These calculated values have been blurred a little, so none is exact

Task: estimate the approximate HSE06 result for the S_O–In_Hf center in m-HfO2 (remark: a level of In_Hf–S_O may be missing).
Answer: transition level above valence band (+1/-1) 2.2 eV